# Properties predicted by machine learning (not simulated directly)

- Ba3Al2S6 (space group C2/c): ML-r2SCAN and r2SCAN+rVV10 static ε$_{r}$ 11.3
- Re$_{3}$Ir/Al$_{2}$O$_{3}$, with 2 O/nm² at the interface: ML-r2SCAN (remark: a learned potential made the glass; this method failed a lab check) effective metal work function 4.69 eV
- TiN (001)/CaZrO$_{3}$ (001) interface: ML-r2SCAN+rVV10 with HSE06 band edges n-type SBH 1.17 eV
- Ba$_{3}$Sb$_{2}$As$_{4}$ (space group C2/c, no. 15): ML-r2SCAN+rVV10 effective hole mass 0.94 m0
- interface of Pb$_{0.5}$Ca$_{0.5}$SnO$_{3}$ with SrTiO$_{3}$ grown on SrTiO$_{3}$(001): an ML model of a dielectric-dependent hybrid + SOC (remark: this method failed a lab check) VBO (Ca$_{0.5}$Pb$_{0.5}$SnO$_{3}$ − SrTiO$_{3}$) 0.60 eV
- In$_{3}$AsP$_{3}$H$_{3}$ (space group Cmc2$_{1}$, no. 36): ML-HSEsol static ε$_{r}$ 10.4
- Sr$_{3}$Ca$_{3}$Mg$_{4}$O$_{10}$ (space group C2/m, no. 12): ML-r2SCAN CBM effective mass 0.55 m0
- BaLa$_{2}$Sc$_{2}$O$_{7}$ (space group P4$_{2}$/mnm, no. 136), potassium on the barium site: ML-HSE06 (remark: further charges may be stable) donor level (+/0) above E$_{v}$ 0.33 eV